Predictions of a model fitted to DFT for known or invented materials (not calculations):

compound & symmetry & functional & result \\
\hline
CuWO4 & P-1 & ML-DFT-r2SCAN & Poisson's ratio σ 0.294 \\
FeSeO3 & R-3, #148 & ML-r²SCAN+U & logarithmic volume derivative of the magnetic moment 0.02 \\
Pd2AuZn & P4/mmm, #123 & ML-DFT-r2SCAN & Debye temperature (ΘD) 254 K \\
HgCoF6 & R-3 & ML-r²SCAN+U shifted to the HSE06 gap & n(E ⊥ c) at 589 nm 1.95 \\